According to ML-r²SCAN, the Sr2CdHfS5 (100) surface [No. 127] (from the bulk band edges) has an E_vac − E_VBM of 5.4 eV.
According to ML-r²SCAN, arsenic in nickel at 700 K has an intergranular segregation free energy of -0.6 eV.
At the ML-r²SCAN level, PaNiSe4 [No. 10] shows a ΔE_f of -0.9 eV atom⁻¹.
At the ML-r²SCAN level, a dilute S solute in Nb [No. 229] shows a ΔH_sol (elemental solute reference) of -1.0 eV.
According to ML-RPBE, the Ca2Mg2In5Ga2Sn5 (214) surface [No. 129] has a RPBE adsorption energy of O of -0.7 eV.
At the ML-r²SCAN level, Ho5Sc6SiPd3Se8 [P-6m2] shows a ΔE_f of -1.6 eV atom⁻¹.
According to ML-r2SCAN+rVV10 with HSE06 band edges, Sc(0001)/1L MoSi2N4 (remark: this method failed a lab check) has an n-type Schottky barrier of -0.2 eV.
At the ML-r2SCAN+rVV10 level, glassy Sc0.55Hf0.45O1.13N0.397 (remark: a learned potential made the glass) shows a formation energy relative to the pure elements of -3.2 eV atom⁻¹.
According to ML-G0W0 with spin-orbit coupling, Sr15ZnGe4As2P6 [No. 2] has a predicted band gap E_g of 1.1 eV.
At the ML-r²SCAN level, indium in silver at 900 K shows an intergranular segregation free energy of -0.1 eV.
At the ML-r2SCAN+rVV10 level, rock-salt PbPo(100) with a cubic NaBr(100) overlayer (remark: this method failed a lab check) shows a work of separation W_sep of 0.3 J/m².
At the ML-r²SCAN level, the MoN/AlN(0001) interface shows an interface energy per unit area of -2.2 J/m².
At the ML-r2SCAN, without spin-orbit coupling, averaged at 300 K level, Ca26MnF54 [Fm-3m] shows an average hole effective mass of 34 m₀.
At the ML-r2SCAN+rVV10 level, the AgSeS5 (011) surface [No. 2] shows a surface energy σ of 0.2 J/m².
At the ML-r2SCAN+rVV10 with HSE06 band edges level, a cubic ZnS(110)/orthorhombic KO(110) stack shows a barrier height for holes going from ZnS to KO of -1.1 eV.
At the ML-G0W0 with spin-orbit coupling level, LiH3As2O7 [P-1] shows a predicted band gap E_g of 7.4 eV.
At the ML-r2SCAN+rVV10 level, NbP2SeS8 [Pmc21] shows an electron effective mass of 4 m₀.
At the ML-r²SCAN level, the PtZrAs2O6 (11-20) surface [No. 156] shows an E_vac − E_VBM of 5.5 eV.
At the ML-r2SCAN+rVV10 level, GeTa2O7 [No. 8] shows a shear modulus of 75 GPa.
At the ML-PBE0 level, AlAsO3 [No. 62] shows a static relative permittivity of 23.
According to ML-r2SCAN+U+rVV10, the TiBrClO7 (110) surface [No. 24] has an E_vac − E_VBM of 8.3 eV.
At the ML-r²SCAN level, a crystalline AlTa/a-Al2O3 stack (remark: a learned potential made the glass) shows an unrelaxed W_ad of 2.5 J/m².
According to ML-r2SCAN+rVV10, P42/mnm SnO2(110) on Fm-3m Na2O(110) (remark: this method failed a lab check) has a work of separation W_sep of 1.5 J/m².
At the ML-r2SCAN+rVV10 with HSE06 band edges level, monolayer WSi2N4 on Ag(111) (remark: this method failed a lab check) shows an n-type Schottky barrier of 0.7 eV.